compound	space group	case	method	surface formation energy [J/m^2]
triclinic C30H40Br2O2S2(111) slab	P-1	-	ML-r²SCAN+U	0.04
hexagonal CoWTe4(10-12) slab	P63/mmc	-	ML-r2SCAN	0.28
rhombohedral Sc2RhWRu4(01-18) slab	R-3m	-	ML-LDA	2.54
monoclinic Sc6C2N(11-3) slab	C2/m	-	ML-r2SCAN	1.38
W2As3	P63/mcm	(10-12) surface	ML-r2SCAN	1.16
K8Tl3MgNbO3F12	I4mm	(101) surface	ML-r2SCAN	0.28
tetragonal ordered Mg0.25Hg0.0625Cd0.6875Te(001) slab	I-42m	-	ML-r2SCAN	0.33
monoclinic ordered Al1.2Ga0.8Mo0.4W0.6Os3(10-1) slab	P21/m	-	ML-r2SCAN	2.83
triclinic PdTe4(01-1) slab	P-1	-	ML-r²SCAN+rVV10	0.32
BeSr3Mo4O4N8	P1	(010) surface	ML-r2SCAN	1.09
Ru2Ir3B5	Imm2	(110) surface	ML-r2SCAN	2.16
SiCo3	Pm-3m	(310) surface	ML-r2SCAN	2.21